Properties predicted by machine learning for known or invented materials:

CdBe2Te3 (space group C2/c); ML-r2SCAN and r2SCAN+rVV10; static dielectric constant: 10.4
MnP₄ (space group P1̄, No. 2), (001)-oriented surface, from the bulk band edges; ML-hybrid DFT (HSE06); ionization energy: 5.89 eV
GeSe₂O₆ (space group P1, No. 1); ML-hybrid DFT (HSE06); estimated band gap: 5.42 eV
AlAu₅Ru₂ (space group Pbam, No. 55), (061)-oriented surface; ML-DFT (r2SCAN); surface energy: 1.25 J/m2
amorphous Si14Ge9Te55Se22; ML-r2SCAN with HSE06's shift (remark: a learned potential made the glass; this method failed a lab check); estimated Tauc gap: 0.85 eV
amorphous Si₀.₅₃Al₀.₄₇O₁.₅₉N₀.₁₂; ML-hybrid DFT (HSE06) (remark: a learned potential made the glass); estimated gap with tail states: 4.99 eV
Zn₂TiLi (space group Fm3̄m, No. 225); ML-DFT (r2SCAN); shear modulus: 50 GPa
interface between amorphous P₀.₈Mg₀.₂O₂.₂ and gallium nitride; ML-r2SCAN with hybrid band edges (remark: a learned potential made the glass; this method failed a lab check); electron barrier: 4.68 eV
LaScP₂O₈ (space group P3̄m1, No. 164); ML-hybrid DFT (HSE06); electronic permittivity: 3.00
amorphous Hf0.5Mg0.5O1.09N0.27 on GaN; ML-r2SCAN with hybrid band edges (remark: a learned potential made the glass; this method failed a lab check); electron barrier: 1.30 eV
GaAc₃S₆ (space group P2₁/c, No. 14), (100)-oriented surface; ML-DFT (r2SCAN); surface energy: 0.58 J/m2
MgSc2ON2 (space group P21/m); ML-DFT (r2SCAN); estimated band gap: 1.47 eV